Estimates, from a fitted model

For each compound: ML-estimated volume per atom V₀ [Å³]; ML-estimated hardness [GPa]; ML-estimated T_m [K]
Li2FeRh (F-43m, cubic) | 13.26, 2.01, 970
CsLuNb6F18 | 14.40, 5.4, 1200
InRe4C14F3O14 | 16.86, 3.81, 800
CoOCl | 15.69, 4.28, 960
Na3Cu4Se4 | 19.44, 0.87, 1100
Pr2Mg3B4S12 | 19.46, 3.41, 1200
GeTlF5 | 15.62, 1.42, 590
Ba4CaAl4TeO14 | 15.42, 6.4, 1900
Rb2TmBr4 | 38.1, 0.57, 910
NaGdS2O9 | 12.64, 3.46, 1000
NaZn4AsO7 | 12.37, 5.01, 1500
EuSnAu5 | 20.4, 2.29, 1200
NaNi2TiSi2O8F | 11.13, 8.4, 1600
Na4Ca2Sn3Se10 (C2/c, monoclinic) | 27.5, 1.49, 960
KCTeO3F3 | 15.21, 1.51, 610
KFeHS2C2N4 | 17.50, 1.90, 600
Ba2DyMoO6 | 14.80, 9.0, 2300
AlMn4Cu3O12 | 9.33, 12.5, 1500
Ce5CsCl10O2 (P21/c, monoclinic) | 26.2, 2.02, 1200
CsC4O6Cl5H2 | 17.45, 1.02, 340
KRbLaPO5 | 16.12, 4.02, 1600
Ba3InBr3F6 | 21.7, 1.41, 1200
LaPdSb | 24.9, 2.83, 1600
Cd2AgP3O10 | 12.85, 4.47, 1200